Q: What does ML-r2SCAN+rVV10 give for cubic rubidium cadmium bromide Rb6CdBr8 [Fm-3m, No. 225]?
A: The electron effective mass is 0.5 m0.

Task: estimate the ML-r2SCAN+rVV10 with HSE06 band edges result for P2/c ScNbO4(110) on P-43m Cu3VSe4(110).
Answer: valence-band edge of the film above that of the substrate -3.3 eV

Task: estimate the ML-r2SCAN result for triclinic magnesium aluminum gallium oxide Mg5Al4Ga6O20 [P1, No. 1] (remark: without LO-TO splitting).
Answer: ω_max(Γ) 774 cm^-1

Task: estimate the ML-r2SCAN result for La3O4(NO3) [P-1].
Answer: electronic part of the relative permittivity at the r²SCAN level 3.8